Within ML-r2SCAN with spin–orbit coupling, PdCaSrO3 (Imm2, No. 44) is found to have a r2SCAN Eg w/ SOC of 0.6 eV.
Within ML-r2SCAN with spin–orbit coupling, Fr2Sb3Te2AsPt (P-1) is found to have a r2SCAN Eg w/ SOC of 0.8 eV.
Within ML-r2SCAN with spin–orbit coupling, AgCa2LiO4 (P3, No. 143) is found to have a r2SCAN Eg w/ SOC of 1.3 eV.
Within ML-r2SCAN with spin–orbit coupling, Cs3NbF7 (Cm) is found to have a r2SCAN Eg w/ SOC of 1.0 eV.
Within ML-r2SCAN with spin–orbit coupling, AuInHfF6 (P-42m) is found to have a r2SCAN Eg w/ SOC of 1.6 eV.
Sb4O5Cl2 (P2_1/c, No. 14) was studied in ML-r2SCAN with spin–orbit coupling, where its r2SCAN Eg w/ SOC equals 3.1 eV.
Within ML-r2SCAN with spin–orbit coupling, manganese ditelluride (Pbca, No. 61) is found to have a r2SCAN Eg w/ SOC of 0.3 eV.
Within ML-r2SCAN with spin–orbit coupling, Li2ThTeO6 (Fm-3m) is found to have a r2SCAN Eg w/ SOC of 4.2 eV.
LiPO3 (P1) was studied in ML-r2SCAN with spin–orbit coupling, where its r2SCAN Eg w/ SOC equals 6.7 eV.
Within ML-r2SCAN with spin–orbit coupling, CaAs2Se4 (Cc, No. 9) is found to have a r2SCAN Eg w/ SOC of 1.3 eV.
CeNa2Rb2S4 (Pma2, No. 28) was studied in ML-r2SCAN with spin–orbit coupling, where its r2SCAN Eg w/ SOC equals 1.2 eV.
PdBi4O7 (C2/m, No. 12) was studied in ML-r2SCAN with spin–orbit coupling, where its r2SCAN Eg w/ SOC equals 0.3 eV.